Formula  Method  Remark  Result
LaGaO3/NaTa0.5Sb0.5O3 on SrTiO3(001)  an ML model of a dielectric-dependent hybrid + SOC  this method failed a lab check  valence band offset Ev(LaGaO3) − Ev(NaTa0.5Sb0.5O3) 0.49 eV
LaAlO3/NaSbO3 interface on SrZr0.25Ti0.75O3(001)  an ML model of a dielectric-dependent hybrid + SOC  this method failed a lab check  valence band offset Ev(LaAlO3) − Ev(NaSbO3) 0.66 eV
Pb0.5Sr0.5TiO3/KSb0.25Nb0.75O3 interface on LaAl0.75Sc0.25O3(001)  an ML model of a dielectric-dependent hybrid + SOC  this method failed a lab check  valence band offset Ev(Sr0.5Pb0.5TiO3) − Ev(KNb0.75Sb0.25O3) 1.51 eV
β-Al1.25In0.25Ga0.5O3/β-Ga0.75Al1.25O3 interface on β-Al0.25In0.5Ga1.25O3(010)  an ML model of a dielectric-dependent hybrid + SOC  this method failed a lab check  valence band offset Ev(β-Al1.25In0.25Ga0.5O3) − Ev(β-Al1.25Ga0.75O3) -0.08 eV
PbHfO3/SrZr0.25Sn0.75O3 on LaSc0.25In0.75O3(001)  an ML model of a dielectric-dependent hybrid + SOC  this method failed a lab check  valence band offset Ev(PbHfO3) − Ev(SrZr0.25Sn0.75O3) 1.29 eV
β-Al0.25In0.25Ga1.5O3/β-AlGaO3 interface on β-In0.25Ga1.75O3(001)  an ML model of a dielectric-dependent hybrid + SOC  this method failed a lab check  valence band offset Ev(β-Al0.25In0.25Ga1.5O3) − Ev(β-AlGaO3) 0.09 eV
PbSnO3/Pb0.5Ba0.5ZrO3 interface on GdScO3(001)  an ML model of a dielectric-dependent hybrid + SOC  this method failed a lab check  valence band offset Ev(PbSnO3) − Ev(Ba0.5Pb0.5ZrO3) -0.14 eV
β-Ga2O3/β-Ga0.5Al1.5O3 interface on β-In0.25Ga1.75O3(−201)  an ML model of a dielectric-dependent hybrid + SOC  this method failed a lab check  valence band offset Ev(β-Ga2O3) − Ev(β-Al1.5Ga0.5O3) 0.33 eV
La0.5Bi0.5Al0.5Sc0.5O3/AgNbO3 interface on YScO3(001)  an ML model of a dielectric-dependent hybrid + SOC  this method failed a lab check  valence band offset Ev(La0.5Bi0.5Al0.5Sc0.5O3) − Ev(AgNbO3) -0.26 eV
LaInO3/PbSnO3 interface on BiYO3(001)  an ML model of a dielectric-dependent hybrid + SOC  this method failed a lab check  valence band offset Ev(LaInO3) − Ev(PbSnO3) -0.38 eV
Ba0.5Sr0.5Hf0.5Sn0.5O3/KNbO3 interface on KTaO3(001)  an ML model of a dielectric-dependent hybrid + SOC  this method failed a lab check  valence band offset Ev(Ba0.5Sr0.5Hf0.5Sn0.5O3) − Ev(KNbO3) -0.49 eV
β-Al0.25In0.25Ga1.5O3/β-Al1.25In0.5Ga0.25O3 on β-Al0.5Ga1.5O3(001)  an ML model of a dielectric-dependent hybrid + SOC  this method failed a lab check  valence band offset Ev(β-Al0.25In0.25Ga1.5O3) − Ev(β-Al1.25In0.5Ga0.25O3) 0.10 eV
BiYO3/La0.5Bi0.5InO3 on LSAT(001)  an ML model of a dielectric-dependent hybrid + SOC  this method failed a lab check  valence band offset Ev(BiYO3) − Ev(La0.5Bi0.5InO3) 0.37 eV
La0.5Bi0.5Al0.75Sc0.25O3/CaSnO3 on NdGaO3(001)  an ML model of a dielectric-dependent hybrid + SOC  this method failed a lab check  valence band offset Ev(La0.5Bi0.5Al0.75Sc0.25O3) − Ev(CaSnO3) 1.14 eV
Sr0.5Pb0.5Hf0.25Ge0.75O3/YAl0.75In0.25O3 on Sr0.5Pb0.5Hf0.25Ge0.75O3(001)  an ML model of a dielectric-dependent hybrid + SOC  this method failed a lab check  valence band offset Ev(Sr0.5Pb0.5Hf0.25Ge0.75O3) − Ev(YAl0.75In0.25O3) 0.91 eV
Ca0.5Sr0.5HfO3/SrTi0.25Zr0.75O3 interface on PbZr0.75Ti0.25O3(001)  an ML model of a dielectric-dependent hybrid + SOC  this method failed a lab check  valence band offset Ev(Sr0.5Ca0.5HfO3) − Ev(SrZr0.75Ti0.25O3) -0.20 eV
β-Ga1.25Al0.75O3/β-Al0.25In0.25Ga1.5O3 interface on β-Al0.25Ga1.75O3(010)  an ML model of a dielectric-dependent hybrid + SOC  this method failed a lab check  valence band offset Ev(β-Al0.75Ga1.25O3) − Ev(β-Al0.25In0.25Ga1.5O3) -0.01 eV
KTaO3/Ba0.5Pb0.5TiO3 on BaTiO3(001)  an ML model of a dielectric-dependent hybrid + SOC  this method failed a lab check  valence band offset Ev(KTaO3) − Ev(Ba0.5Pb0.5TiO3) -0.95 eV
SrSnO3/PbHfO3 interface on Sr0.5Ca0.5ZrO3(001)  an ML model of a dielectric-dependent hybrid + SOC  this method failed a lab check  valence band offset Ev(SrSnO3) − Ev(PbHfO3) -1.42 eV
SrZrO3/CaHfO3 on K0.5Ag0.5NbO3(001)  an ML model of a dielectric-dependent hybrid + SOC  this method failed a lab check  valence band offset Ev(SrZrO3) − Ev(CaHfO3) -0.09 eV
β-Ga1.25Al0.75O3/β-Al0.5In0.25Ga1.25O3 interface on β-In0.25Ga1.75O3(010)  an ML model of a dielectric-dependent hybrid + SOC  this method failed a lab check  valence band offset Ev(β-Al0.75Ga1.25O3) − Ev(β-Al0.5In0.25Ga1.25O3) -0.05 eV
Ba0.5Pb0.5Hf0.5Ti0.5O3/BiScO3 interface on Ba0.5Sr0.5Hf0.75Sn0.25O3(001)  an ML model of a dielectric-dependent hybrid + SOC  this method failed a lab check  valence band offset Ev(Ba0.5Pb0.5Hf0.5Ti0.5O3) − Ev(BiScO3) -0.21 eV
Pb0.5Ca0.5TiO3/PbTiO3 interface on SrTiO3(001)  an ML model of a dielectric-dependent hybrid + SOC  this method failed a lab check  valence band offset Ev(Ca0.5Pb0.5TiO3) − Ev(PbTiO3) 0.16 eV
β-In0.5Al0.5GaO3/β-In0.25Al0.75GaO3 interface on β-AlGaO3(010)  an ML model of a dielectric-dependent hybrid + SOC  this method failed a lab check  valence band offset Ev(β-Al0.5In0.5GaO3) − Ev(β-Al0.75In0.25GaO3) 0.23 eV
SrSnO3/YLuO3 interface on GdScO3(001)  an ML model of a dielectric-dependent hybrid + SOC  this method failed a lab check  valence band offset Ev(SrSnO3) − Ev(YLuO3) -1.33 eV
β-Al1.25In0.5Ga0.25O3/β-In0.5Al1.5O3 interface on β-Ga2O3(010)  an ML model of a dielectric-dependent hybrid + SOC  this method failed a lab check  valence band offset Ev(β-Al1.25In0.5Ga0.25O3) − Ev(β-Al1.5In0.5O3) 0.08 eV
SrTi0.25Sn0.75O3/SrSn0.5Hf0.5O3 interface on KTaO3(001)  an ML model of a dielectric-dependent hybrid + SOC  this method failed a lab check  valence band offset Ev(SrSn0.75Ti0.25O3) − Ev(SrHf0.5Sn0.5O3) 0.26 eV
PbZrO3/LaScO3 interface on NdScO3(001)  an ML model of a dielectric-dependent hybrid + SOC  this method failed a lab check  valence band offset Ev(PbZrO3) − Ev(LaScO3) 0.86 eV
Bi0.5La0.5ScO3/Ag0.5K0.5SbO3 interface on KTaO3(001)  an ML model of a dielectric-dependent hybrid + SOC  this method failed a lab check  valence band offset Ev(La0.5Bi0.5ScO3) − Ev(K0.5Ag0.5SbO3) 0.47 eV
β-Ga2O3/β-In0.5Al0.5GaO3 interface on β-Ga2O3(−201)  an ML model of a dielectric-dependent hybrid + SOC  this method failed a lab check  valence band offset Ev(β-Ga2O3) − Ev(β-Al0.5In0.5GaO3) -0.41 eV
Sr0.5Ba0.5ZrO3/Na0.5K0.5SbO3 interface on PbZr0.5Hf0.5O3(001)  an ML model of a dielectric-dependent hybrid + SOC  this method failed a lab check  valence band offset Ev(Ba0.5Sr0.5ZrO3) − Ev(K0.5Na0.5SbO3) -0.12 eV
CaSnO3/CaTiO3 on PrScO3(001)  an ML model of a dielectric-dependent hybrid + SOC  this method failed a lab check  valence band offset Ev(CaSnO3) − Ev(CaTiO3) -0.90 eV